Machine-learning estimates, not calculations

crystal	functional	remark	work of separation per unit area [J m⁻²]
P6/mmm CoSn(0001) on Fm-3m PbSe(100)	ML-predicted r2SCAN+rVV10	this method failed a lab check: work of separation	1.68
I41/a SrZnF4(001) on Pm-3m SrTiO3(100)	ML-predicted r2SCAN+rVV10	-	1.33